Values estimated by a neural network for known or invented materials

With an ML model of a learned potential, we obtain for a-Te$_{17}$Se$_{83}$ (at.%) a mass density of 4.5 g/cm3.